Machine-learning estimates, not calculations

cubic TmTl(110)/cubic Sr3BiN(110) interface by ML-estimated r2SCAN+rVV10 (remark: this method failed a lab check: work of separation) → ideal work of separation (W_sep) 1.13 J/m^2
Pm-3m Ni3Si(110) on Fm-3m ScSe(100) by ML-estimated r2SCAN+rVV10 → ideal work of separation (W_sep) 2.52 J/m^2
P63/mmc Tm(0001) on I4/mmm Pt2Si(101) by ML-estimated r2SCAN+rVV10 → ideal work of separation (W_sep) 4.15 J/m^2
cubic RuAl(110)/rhombohedral Ga3PO7(11-20) interface by ML-estimated r2SCAN+rVV10 (remark: this method failed a lab check: work of separation) → ideal work of separation (W_sep) 2.44 J/m^2
hexagonal ZrB2(11-20)/tetragonal Si3Ge(110) [diamond structure (100)] interface by ML-estimated r2SCAN+rVV10 (remark: this method failed a lab check: work of separation) → ideal work of separation (W_sep) 3.11 J/m^2
hexagonal Hf(0001)/cubic Rb2S(111) interface by ML-estimated r2SCAN+rVV10 (remark: this method failed a lab check: work of separation) → ideal work of separation (W_sep) 0.75 J/m^2
Im-3m W(110) on P21/m TaS3(10-1) by ML-estimated r2SCAN+rVV10 → ideal work of separation (W_sep) 1.68 J/m^2
P4/mbm Ta3B2(100) on F-43m YPtSb(110) by ML-estimated r2SCAN+rVV10 (remark: this method failed a lab check: work of separation) → ideal work of separation (W_sep) 2.84 J/m^2
P4/mmm MnPt(001) on P4/nmm PbBrF(001) by ML-estimated r2SCAN+rVV10 (remark: this method failed a lab check: work of separation) → ideal work of separation (W_sep) 0.74 J/m^2
trigonal SiO2(10-10)/rhombohedral BiAlO3(11-20) interface by ML-estimated r2SCAN+rVV10 → ideal work of separation (W_sep) 3.14 J/m^2
Pm-3m YZn(100) on Pm-3m TbMg(100) by ML-estimated r2SCAN+rVV10 → ideal work of separation (W_sep) 2.44 J/m^2
Ccce AuSn4(001) on Fd-3m ZnAl2O4(111) by ML-estimated r2SCAN+rVV10 (remark: this method failed a lab check: work of separation) → ideal work of separation (W_sep) 1.88 J/m^2
cubic Ti3AlC(110)/hexagonal AuSn(10-10) interface by ML-estimated r2SCAN+rVV10 → ideal work of separation (W_sep) 3.56 J/m^2
Pnma TiB(101) on Fm-3m NaCl(100) by ML-estimated r2SCAN+rVV10 (remark: this method failed a lab check: work of separation) → ideal work of separation (W_sep) 0.91 J/m^2
cubic Ge(110)/orthorhombic CaZrO3(100) interface by ML-estimated r2SCAN+rVV10 → ideal work of separation (W_sep) 1.37 J/m^2
hexagonal Hf5Al3N(10-10)/orthorhombic SrGd2O4(001) interface by ML-estimated r2SCAN+rVV10 (remark: this method failed a lab check: work of separation) → ideal work of separation (W_sep) 1.75 J/m^2
hexagonal WC(10-11)/orthorhombic Ni2Si(001) interface by ML-estimated r2SCAN+rVV10 → ideal work of separation (W_sep) 4.96 J/m^2
monoclinic CuAl(001)/tetragonal SrTiN2(001) interface by ML-estimated r2SCAN+rVV10 (remark: this method failed a lab check: work of separation) → ideal work of separation (W_sep) 1.26 J/m^2
hexagonal Ta2AlC(0001)/tetragonal K2PdCl4(100) interface by ML-estimated r2SCAN+rVV10 (remark: this method failed a lab check: work of separation) → ideal work of separation (W_sep) 1.12 J/m^2
tetragonal Ta2Si(112)/rhombohedral NaNO3(0001) interface by ML-estimated r2SCAN+rVV10 (remark: this method failed a lab check: work of separation) → ideal work of separation (W_sep) 3.37 J/m^2
Cmcm TiSi2(010) on Pca21 ZrO2(110) by ML-estimated r2SCAN+rVV10 (remark: this method failed a lab check: work of separation) → ideal work of separation (W_sep) 1.78 J/m^2
orthorhombic ZrPtGe(001)/monoclinic HfO2(10-1) interface by ML-estimated r2SCAN+rVV10 (remark: this method failed a lab check: work of separation) → ideal work of separation (W_sep) 1.59 J/m^2
Nb2C(01−11) covered by Ga(010) by ML-estimated r2SCAN+rVV10 (remark: this method has passed no lab check, and failed one on pairs that react) → separation work 2.77 J/m^2
orthorhombic IrGe(001)/cubic LiF(100) interface by ML-estimated r2SCAN+rVV10 (remark: this method failed a lab check: work of separation) → ideal work of separation (W_sep) 0.38 J/m^2